Machine-learning estimates, not calculations

surrogate HSE predicts that a nearest-neighbor Cd_{Hf}–V_{O} pair in monoclinic HfO2 in P2_1/c has a binding energy (positive if they attract) (between neutral defects) of 7.31 eV.
ML-estimated r²SCAN predicts that antimony interstitial migration in diamond-cubic Si (triply positive) has a migration barrier of 1.49 eV.
ML-HSE predicts that boron interstitial migration in wurtzite GaN (singly negative) has a migration barrier of 1.82 eV.
surrogate r²SCAN gives As migration by the interstitial mechanism in SiC in F-43m (3C, charge +3) a migration barrier of 3.56 eV.
surrogate HSE gives diffusion of the Cl_{O}-V_{O} complex in tetragonal SrTiO3 (singly positive) a migration barrier of 2.2 eV.
ML-HSE predicts that a nearest-neighbor Br_{N}–Na_{i} pair in hexagonal BN has a binding energy (positive if they attract) (Br_N(0) + Na_i(0) → Br_N–Na_i(0)) of 1.28 eV.
ML-estimated HSE gives a nearest-neighbor Ag_{C}–S_{C} pair in diamond (C) (remark: shallow levels aren't counted) a transition level above valence band (0/-1) of 2.86 eV.
ML-HSE predicts that W on Ge's site next to interstitial Li in α-quartz GeO2 in P3121 (remark: shallow levels aren't counted) has a transition level above valence band (+1/-1) of 4.78 eV.
estimated HSE gives a nearest-neighbor Nb_{Ga}–V_{Ga} pair in cubic GaAs a binding energy (positive if they attract) (between neutral defects) of 1.7 eV.
surrogate HSE predicts that a zinc substitutional on indium neighboring vanadium in an interstitial position in c-In2O3 has a binding energy (positive if they attract) (Zn_In(-1) + vanadium_i(+3) → Zn_In–vanadium_i(+2)) of 2.03 eV.
estimated HSE gives a nearest-neighbor As_{O}–Li_{Mg} pair in B1 MgO (remark: shallow levels aren't counted) a transition level above valence band (+2/+1) of 1.68 eV.
ML-estimated HSE predicts that a nearest-neighbor In_{Si}–O_{N} pair in β-Si3N4 has a binding energy (positive if they attract) (In_Si(-1) + O_N(+1) → In_Si–O_N(0)) of 1.43 eV.
ML-estimated HSE gives a nearest-neighbor W_{Ti}–N_{i} pair in rutile TiO2 a binding energy (positive if they attract) (W_Ti(0) + N_i(-1) → W_Ti–N_i(-1)) of 0.32 eV.
estimated r²SCAN gives titanium interstitial migration in ordered zinc-blende InGaAs2 (net charge +4) a migration barrier of 1.54 eV.
estimated HSE gives a nearest-neighbor Y_{Ga}–V_{P} pair in zinc-blende GaP a binding energy (positive if they attract) (Fermi level at the conduction band's bottom) of 1.06 eV.
estimated HSE gives a nearest-neighbor Cu_{i}–K_{i} pair in zinc-blende SiGe in F-43m (ordered alloy structure) a binding energy (positive if they attract) (Fermi level at mid-gap) of -0.09 eV.
ML-estimated HSE predicts that a nearest-neighbor Hf_{In}–P_{O} pair in monoclinic InGaZnO4 in P2/m (ordered alloy structure) (remark: shallow levels aren't counted) has a transition level above valence band (+4/+2) of 1.05 eV.
surrogate HSE gives a nearest-neighbor Ti_{Mo}–W_{Mo} pair in molybdenite (MoS2) in P6_3/mmc a binding energy (positive if they attract) (between neutral defects) of -0.13 eV.
surrogate HSE gives a nearest-neighbor B_{Ga}–Hf_{Ga} pair in β-Ga2O3 in C2/m a binding energy (positive if they attract) (B_Ga(+1) + Hf_Ga(+1) → B_Ga–Hf_Ga(+2)) of -0.12 eV.
ML-r²SCAN gives germanium interstitial migration in zinc-blende InP (net charge 0) a migration barrier of 0.83 eV.
ML-predicted HSE predicts that a nearest-neighbor B_{Al}–Hf_{Al} pair in alpha-Al2O3 (remark: shallow levels aren't counted) has a transition level above valence band (+2/+1) of 0.48 eV.
ML-HSE gives a nearest-neighbor Ag_{Zr}–Zr_{i} pair in monoclinic HfZrO4 in Pc (ordered alloy structure) a binding energy (positive if they attract) (between neutral defects) of 10.66 eV.
surrogate HSE predicts that Be on La's site next to P on O's site in rhombohedral LaAlO3 in R-3c (remark: shallow levels aren't counted) has a transition level above valence band (+6/+4) of 0.82 eV.
surrogate r²SCAN predicts that selenium interstitial migration in rhombohedral YOF (net charge 0) has a migration barrier of 1.22 eV.